Predictions of a model fitted to DFT for real and hypothetical materials:

[ML-r2SCAN] orthorhombic Zn2AuO3 (space group Immm, #71): plasma frequency = 3.40 eV
[ML-r2SCAN] monoclinic Be2ZrSiN4 (space group Pc, #7), (010)-oriented surface: ionisation energy = 5.11 eV
[ML-r2SCAN] triclinic Ba4Ge4O11 (space group P-1, #2): bulk modulus B = 54 GPa
[ML-r2SCAN] tetragonal Nb2Rh9Zn (space group P4/mmm, #123): estimated Eg = 0.00 eV
[ML-r2SCAN] orthorhombic La2AgO (space group Cmcm, #63): modulus of rigidity (G) = 24.9 GPa
[ML-r2SCAN] tetragonal PrZr6TiGaRu6 (space group P4/mmm, #123): modulus of rigidity (G) = 72 GPa
[ML-r2SCAN+rVV10] orthorhombic KNbWO5F2 (space group Pmm2, #25): estimated Eg = 2.71 eV
[ML-r2SCAN with HSE06 band edges] CdZnTe2(001)/LaC2 interface (remark: this method failed a lab check): electron barrier height = 0.09 eV